Estimates for ideal, clean interfaces

surrogate r2SCAN+rVV10 run on Im-3m V(100) on a P6₂22 NbGe₂(10-10) substrate finished: interface separation energy = 3.8 J m⁻²
surrogate r2SCAN+rVV10 run on Fd-3m LaRh₂(111) on a C2/m Nb₂Se(100) substrate finished: interface separation energy = 2.1 J m⁻²
surrogate r2SCAN+rVV10 run on P4₂/mnm Ti₂N(110) on a Pm-3m YPd₃(100) substrate finished: interface separation energy = 4.7 J m⁻²
surrogate r2SCAN+rVV10 run on Ibam Ti₆Ge₅(110) on a P-6m2 TaN(10-10) substrate finished: interface separation energy = 2.4 J m⁻²
surrogate r2SCAN+rVV10 run on Pm-3m TaIr₃(100) on a R-3m RbSmS₂(11-20) substrate (remark: this method failed a lab check: work of separation) finished: interface separation energy = 2.1 J m⁻²
surrogate r2SCAN+rVV10 run on P6₃/mmc Ti₂AlC(0001) on an Im-3m Cs(111) substrate finished: interface separation energy = 0.8 J m⁻²
surrogate r2SCAN+rVV10 run on I4/mcm W2B(101) on I41/amd CaCrO4(101) (remark: this method failed a lab check: work of separation) finished: interface separation energy = 2.1 J m⁻²
surrogate r2SCAN+rVV10 run on P4/mmm MnPt(001) on an I4₁/a SrZnF₄(001) substrate (remark: this method failed a lab check: work of separation) finished: interface separation energy = 1.2 J m⁻²
surrogate r2SCAN+rVV10 run on Pm-3m ScPt(111) on a Pm-3m KMgF₃(100) substrate (remark: this method failed a lab check: work of separation) finished: interface separation energy = 1.1 J m⁻²
surrogate r2SCAN+rVV10 run on Im-3m Mo(110) on an I4/mmm In(101) substrate finished: interface separation energy = 3 J m⁻²
surrogate r2SCAN+rVV10 run on P6₃/mmc BN(0001) on a P-3m1 BaMg₂As₂(0001) substrate finished: interface separation energy = 0.3 J m⁻²
surrogate r2SCAN+rVV10 run on Imm2 SrSi₆N₈(100) on an I4/mmm Sr₄As₂O(001) substrate finished: interface separation energy = 2 J m⁻²
surrogate r2SCAN+rVV10 run on Im-3m Cs(110) on F-43m HfPdSn(100) (remark: this method failed a lab check: work of separation) finished: interface separation energy = 0.9 J m⁻²
surrogate r2SCAN+rVV10 run on R3m NiS(11-20) on a P-3m1 La₂O₃(01-11) substrate (remark: this method failed a lab check: work of separation) finished: interface separation energy = 0.9 J m⁻²
surrogate r2SCAN+rVV10 run on I4/m Ga₂Te₅(121) on a C2/c Ba₂ZnO₃(001) substrate finished: interface separation energy = 1.2 J m⁻²
surrogate r2SCAN+rVV10 run on Fd-3m LaRh₂(110) on a Cmcm CaPtO₃(110) substrate (remark: this method failed a lab check: work of separation) finished: interface separation energy = 4.3 J m⁻²
surrogate r2SCAN+rVV10 run on P4mm PbTiO₃(100) on a Fd-3m MgAl₂O₄(100) substrate finished: interface separation energy = 2.2 J m⁻²
surrogate r2SCAN+rVV10 run on R-3m Bi₂Te₃(0001) on an Immm LiC(112) substrate finished: interface separation energy = 0.3 J m⁻²
surrogate r2SCAN+rVV10 run on R3m InSe(0001) on a Fm-3m CaSe(100) substrate finished: interface separation energy = 0.2 J m⁻²
surrogate r2SCAN+rVV10 run on Fd-3m Gd₂Sn₂O₇(110) on a P4/nmm LaOF(100) substrate finished: interface separation energy = 0.9 J m⁻²
surrogate r2SCAN+rVV10 run on Pm-3m VTc(100) on a Fm-3m HfO₂(111) substrate (remark: this method failed a lab check: work of separation) finished: interface separation energy = 2.6 J m⁻²
surrogate r2SCAN+rVV10 run on Pm-3m Ca₃BiN(100) on a Fm-3m PbSe(100) substrate finished: interface separation energy = 0.9 J m⁻²
surrogate r2SCAN+rVV10 run on Pm-3m ScPt₃(110) on a P6₃/mmc V₂AlC(0001) substrate finished: interface separation energy = 5.2 J m⁻²
surrogate r2SCAN+rVV10 run on Fm-3m LaS(100) on a P-3m1 SrZn₂P₂(0001) substrate (remark: this method failed a lab check: work of separation) finished: interface separation energy = 1 J m⁻²
surrogate r2SCAN+rVV10 run on Fm-3m Ir(111) on a C2/m Nb₂Se(001) substrate finished: interface separation energy = 2.7 J m⁻²
surrogate r2SCAN+rVV10 run on P4₂/mnm CrO₂(101) on an Im-3m K(110) substrate finished: interface separation energy = 2.2 J m⁻²
surrogate r2SCAN+rVV10 run on Pnma SrH₂(100) on a Fm-3m KF(100) substrate finished: interface separation energy = 0.4 J m⁻²
surrogate r2SCAN+rVV10 run on Os(0001) on TiO₂(110) (rutile type) (remark: this method failed a lab check: a work of adhesion's change between two substrates) finished: work of interfacial separation per unit area = 1.4 J m⁻²
surrogate r2SCAN+rVV10 run on P6/mmm YGa₂(0001) on a R-3 SbI₃(0001) substrate (remark: this method failed a lab check: work of separation) finished: interface separation energy = 2.2 J m⁻²
surrogate r2SCAN+rVV10 run on I4/m Ta4N5(001) on P42/mnm IrO2(110) finished: interface separation energy = 3.8 J m⁻²
surrogate r2SCAN+rVV10 run on Pnma SrNbO₃(100) on a P4/nmm SmSF(001) substrate (remark: this method failed a lab check: work of separation) finished: interface separation energy = 1.5 J m⁻²
surrogate r2SCAN+rVV10 run on Tl(0001) on orthorhombic perovskite-structured CaTiO₃(100) (remark: this method failed a lab check: a work of adhesion's change between two substrates) finished: work of interfacial separation per unit area = 0.5 J m⁻²